Learned estimates of DFT results

C9Cr21FeSn7 (space group #165) by ML-PBEsol → bulk modulus 203 GPa
InGaAs2 (001)/Mg2Cu interface by ML-r2SCAN → interfacial energy γ 0.07 J m-2
CoZn on amorphous SiO2 by ML-r2SCAN (remark: a learned potential made the glass; this method failed a lab check) → effective work function 3.88 eV
CoGeMg3Ni (space group #64) by ML-r2SCAN → estimated energy band gap 0.00 eV
Ag(001) on Si-ended Mo3Si(110) (A15 structure) by ML-r2SCAN+rVV10 (remark: this method failed a lab check) → work of separation W_sep 2.19 J m-2
Mo2RhTi2 (space group #139) by ML-r2SCAN → bare plasma frequency ωpl 4.06 eV
CoIn35Pt26 (space group #166) by ML-HSE06 → estimated energy band gap 0.00 eV
C16H14Se2O3 (space group #2) by ML-r2SCAN+rVV10 → estimated energy band gap 2.43 eV
H-terminated diamond (100)/CuSe2 interface by ML-r2SCAN → interfacial energy γ 0.59 J m-2
aluminum silicon scandium oxynitride glass (Al0.38Si0.36Sc0.26O0.788N0.595) by ML-r2SCAN+rVV10 (remark: a learned potential made the glass) → elastic modulus (E) 158 GPa
Zr8Mo15TeO64 (space group Cm), (100) surface by ML-r2SCAN → specific surface energy 0.47 J m-2
B2CrZr2 (space group #127) by ML-PBEsol+SOC → ρ(300 K) 52 micro-ohm cm
dibarium germanate (Ba2GeO4) (space group #62) by ML-HSE06 → estimated energy band gap 5.85 eV
Fe2InIr2VZr2 (space group #123) by ML-r2SCAN → bare plasma frequency ωpl 2.97 eV
S10Ta4Ti(1 0 -1) (space group #2) by ML-r2SCAN → work function φ 5.42 eV
As4La3Li9Mg2Sb6 (space group #160), V_La^{×} defect, La-rich conditions by ML-r2SCAN → formation enthalpy 5.93 eV